Machine-learning estimates for known or invented materials

We ran ML-DFT-r2SCAN on Ca4MgS5(100) in I4/m, no. 87 (from the bulk band edges) and found that its IP is 5.14 eV.
When AlNbO4(001) in C2/m, no. 12 (from the bulk band edges) is calculated with ML-r2SCAN+U, the IP is 7.52 eV.
We ran ML-r2SCAN+rVV10 on BaBr2(211) in Fm-3m, no. 225 (from the bulk band edges) and found that its IP is 6.79 eV.
When La3CrN5(101) in I4/mcm, no. 140 (from the bulk band edges) is calculated with ML-DFT-HSE06, the IP is 4.19 eV.
When the (110) surface of Na2LiBe2Br7 in P-421m (from the bulk band edges) is calculated with ML-DFT-HSE06, the IP is 7.64 eV.
We ran ML-DFT-HSE06 on the (010) surface of NaBiSiS4 in P21/c (from the bulk band edges) and found that its IP is 6.64 eV.
We ran ML-DFT-r2SCAN on the (010) surface of LaTiSbS6 in Pnma (from the bulk band edges) and found that its IP is 5.99 eV.
We ran ML-DFT-HSE06 on the (10-14) surface of GaF3 in R-3c (from the bulk band edges) and found that its IP is 12.06 eV.
We ran ML-DFT-r2SCAN on Mn5O2(PO4)2(010) in P-1, no. 2 (from the bulk band edges) and found that its IP is 5.15 eV.
We ran ML-DFT-r2SCAN on AlO(010) in Imm2, no. 44 (from the bulk band edges) and found that its IP is 6.32 eV.
We ran ML-r2SCAN+rVV10 on the (001) surface of AlAsTe in Pnna (from the bulk band edges) and found that its IP is 5.21 eV.
When SnBiBS4(001) in P1, no. 1 (from the bulk band edges) is calculated with ML-r2SCAN+rVV10, the IP is 5.35 eV.
We ran ML-DFT-HSE06 on Sr2HfO4(130) in Cmce, no. 64 (from the bulk band edges) and found that its IP is 5.38 eV.
When ZnSbP(102) in P41212, no. 92 (from the bulk band edges) is calculated with ML-DFT-HSE06, the IP is 5.19 eV.
We ran ML-DFT-HSE06 on the (10-12) surface of Sr3MnGe2O9 in P-3m1 (from the bulk band edges) and found that its IP is 7.51 eV.
We ran ML-DFT-HSE06 on Fr2Rb3IO6(010) in C2/m, no. 12 (from the bulk band edges) and found that its IP is 3.78 eV.